Approximate values from a learned model for possibly hypothetical materials

Q: What does ML-r2SCAN+rVV10 give for Cs8As2Se (Immm)?
A: The electron effective mass for density of states calculations is 0.250 m₀.

Q: What does ML-DFT (r2SCAN) give for TiGaLaRaO6 (R3)?
A: The volume is 12.5 Å³ per atom.